Output of a DFT surrogate for known or invented materials (not first-principles results)

At the ML-r2SCAN+rVV10 level, P6/mmm LaZn5(0001) on Fm-3m Xe(111) (remark: this method failed a lab check) shows a work of separation of 0.19 J/m².